Crystal & Symmetry & Theory & Reflectance (633 nm) [%] \\
\hline
Ni4PdGe3 & Pmm2 & ML-DFT (r2SCAN) & 56.7 \\
In$_{12}$Pd$_6$Sr & R$\bar{3}$m & ML-DFT (r2SCAN) & 70.0 \\
Ge$_3$Al$_{11}$ & Immm & ML-DFT (r2SCAN) & 82.1 \\
AuPd$_3$Ca$_4$ & Pbam & ML-DFT (r2SCAN) & 69.1 \\
Au$_3$BaSi & R3m & ML-DFT (r2SCAN) & 51.4 \\
Ag$_2$Sb & Fm$\bar{3}$m & ML-DFT (r2SCAN) & 41.3 \\
Al$_3$Ce$_8$ & C2/m & ML-DFT (r2SCAN) & 63.0 \\
Hf$_3$P$_4$ & C2/m & ML-DFT (r2SCAN) & 44.2 \\
PtSn$_3$Ni$_4$Mg$_4$Y$_4$ & F$\bar{4}$3m & ML-DFT (r2SCAN) & 46.7 \\
AuHg2 & Cmcm & ML-DFT (r2SCAN) & 64.3 \\
La2Pt4AuAl3 & P-4m2 & ML-DFT (r2SCAN) & 56.8 \\
PdMnTi$_4$ & P4/mmm & ML-DFT (r2SCAN) & 59.7 \\
Ta$_5$Ge$_2$Sn & Fmmm & ML-DFT (r2SCAN) & 52.5 \\
Sn$_6$CuMg & P4/mmm & ML-DFT (r2SCAN) & 84.3 \\
RhPd$_4$Ir$_3$Fe$_6$Mn$_2$ & P3 & ML-DFT (r2SCAN) & 60.5 \\
ZrZnGe & F$\bar{4}$3m & ML-DFT (r2SCAN) & 48.2 \\
HfSc$_6$Se$_8$ & Fm$\bar{3}$m & ML-DFT (r2SCAN) & 33.5 \\
La23TiGa3Pt6Se3 & Fmmm & ML-DFT (r2SCAN) & 60.0 \\
Y5Zr5Ge2Bi6 & P3m1 & ML-DFT (r2SCAN) & 45.4 \\
Mg2InSn3 & Cmmm & ML-DFT (r2SCAN) & 80.7 \\
Cu$_8$In$_2$Cd$_3$Cr$_2$Se$_{16}$ & R3m & ML-r²SCAN+rVV10 & 25.7 \\
Zn$_4$NiRh$_2$Cr & R$\bar{3}$m & ML-DFT (r2SCAN) & 57.8 \\
Al$_3$CoCr$_2$ & R$\bar{3}$m & ML-DFT (r2SCAN) & 50.6 \\
AlAg$_2$Ca$_3$ & P4/mmm & ML-DFT (r2SCAN) & 61.7 \\
Ga$_2$IrLi & Cmcm & ML-DFT (r2SCAN) & 63.2 \\
SiNb$_3$Se$_6$ & Pm$\bar{3}$ & ML-DFT (r2SCAN) & 39.7 \\
Mg$_2$AuHf & P4/mmm & ML-DFT (r2SCAN) & 57.4 \\
AuSc$_2$Mg & P4mm & ML-DFT (r2SCAN) & 56.3 \\
PdCaAs & Pnma & ML-DFT (r2SCAN) & 29.7 \\
MgSc$_2$GeN & P4/mmm & ML-DFT (r2SCAN) & 37.6 \\
Hf$_6$NiBi$_4$Sb$_4$Pd & P4mm & ML-DFT (r2SCAN) & 50.9 \\
CaIr2Ga2 & Fddd & ML-DFT (r2SCAN) & 46.6 \\